Estimates for ideal, clean interfaces

With ML-r2SCAN+rVV10, we obtain for the La$_{4}$Ti$_{3}$O$_{12}$(10$\bar{1}$4) [R$\bar{3}$]/SrMoO$_{4}$(001) [I4$_{1}$/a] interface a work of separation of 0.97 J/m².

Calculations on Pm-3m AuZn(100) on I4/mmm HfH2(112) with ML-r2SCAN+rVV10 yield a work of separation of 2.57 J/m².

Calculations on I4/mmm NbGa3(101) on P42/mmc PtS(112) with ML-r2SCAN+rVV10 (remark: this method failed a lab check: work of separation) yield a work of separation of 2.53 J/m².

Calculations on I41/amd Sn(110) on Fm-3m Cu(110) with ML-r2SCAN+rVV10 yield a work of separation of 2.27 J/m².

With ML-r2SCAN+rVV10, we obtain for I4/m Ba2CaWO6(110) on Pbam PbZrO3(001) a work of separation of 2.7 J/m².

With ML-r2SCAN+rVV10, we obtain for the NbIr(101) [P4/mmm]/KNdTe$_{2}$(10$\bar{1}$4) [R$\bar{3}$m] interface (remark: this method failed a lab check: work of separation) a work of separation of 1.49 J/m².

Calculations on the LaRu$_{2}$(111) [Fd$\bar{3}$m]/PtS(112) [P4$_{2}$/mmc] interface with ML-r2SCAN+rVV10 (remark: this method failed a lab check: work of separation) yield a work of separation of 3 J/m².

Calculations on Cmce Ba5Sb4(100) on P42/mnm MgSb2O6(100) with ML-r2SCAN+rVV10 yield a work of separation of 1.57 J/m².

With ML-r2SCAN+rVV10, we obtain for the Ir$_{3}$Si(001) [I4/mcm]/NbSe$_{3}$(001) [P2$_{1}$/m] interface a work of separation of 2.04 J/m².

Calculations on the TiO(20$\bar{1}$) [C2/m]/MoSe$_{2}$(0001) [P6$_{3}$/mmc] interface with ML-r2SCAN+rVV10 (remark: this method failed a lab check: work of separation) yield a work of separation of 0.98 J/m².

With ML-r2SCAN+rVV10, we obtain for the YCuS$_{2}$(100) [Pnma]/LaN(100) [Fm$\bar{3}$m] interface a work of separation of 0.7 J/m².

Calculations on I4/mcm Ta2Ni(110) on P6222 NbSi2(0001) with ML-r2SCAN+rVV10 yield a work of separation of 5.72 J/m².